TmTe2AsS9 [R3c, rhombohedral] / ML-r2SCAN+rVV10 shifted to the HSE06 gap / RI at 589 nm 3.75